Estimates from a network trained on simulations for materials that may not exist.

AsP2 (Cmc21), (111) surface; ML-RPBE; RPBE adsorption energy of CO -0.04 eV
amorphous N76P24 oxide; ML-r2SCAN+rVV10 (remark: a learned potential made the glass); mass density ρm 3.18 g/cm3
AsLa2Rh4Sn3 (P-4m2, no. 115); ML-DFT-r2SCAN; predicted electronic band gap 0.00 eV
Rb2KNpS4 (Cc); ML-DFT-HSE06; predicted electronic band gap 1.71 eV